# Estimates from a network trained on simulations

[ML-r²SCAN+rVV10] Cr(110) on Mo2B(101) (CuAl2 structure) (remark: this method failed a lab check): work of interfacial separation per unit area = 4.58 J/m²
[ML-r²SCAN+rVV10] amorphous La43Ga33Sc24 oxide (remark: a learned potential made the glass): mass density = 5.44 g/cc